Machine-learning estimates for possibly hypothetical materials (not first-principles results).

| formula | symmetry | theory | average electron effective mass [mₑ] |
|---|---|---|---|
| CsTl3Te2 | C2/m | ML-r²SCAN+rVV10 | 0.46 |
| Zn5Si2Sb2Te5Se2 | I-4 | ML-r²SCAN+rVV10 | 0.49 |
| CdZnSiTe2Se2 | C2 | ML-DFT-r2SCAN | 0.229 |
| Sr2AlGa3Si2O12 | #2 | ML-DFT-r2SCAN | 0.43 |
| SrPdCl4 | #2 | ML-r²SCAN+rVV10 | 1.67 |
| FrF3 | P212121 | ML-DFT-r2SCAN | 19.1 |
| Cd2OsO5(OH) | P1 | ML-DFT-r2SCAN | 3.1 |
| Fe(GeO3)2 | #15 | ML-r²SCAN+U | 10.3 |
| Rb2NaHg2H5Hf4O14 | #14 | ML-r²SCAN+rVV10 | 0.69 |
| Sr6Tl2Te10Pb3 | #26 | ML-DFT-r2SCAN | 0.31 |
| C14H18N4O4 | #14 | ML-r²SCAN+rVV10 | 5.6 |
| C9H9TaO5S | #2 | ML-r²SCAN+rVV10 | 6.0 |
| AlZnTeWO8 | #13 | ML-r²SCAN+U | 2.09 |
| C16H9NO6 | #7 | ML-r²SCAN+rVV10 | 7.3 |
| Cs2KCr2InBr9 | P-1 | ML-r²SCAN+U+rVV10 | 4.0 |
| KRbZnH4 | #11 | ML-DFT-r2SCAN | 0.74 |